compound & theory & band offset VBM(BiTaO$_4$) − VBM(Ta$_3$N$_5$) [eV] \\
\hline
BiTaO$_4$(010)/Ta$_3$N$_5$(110) interface & ML-r²SCAN+rVV10 with HSE06 band edges & -1.44 \\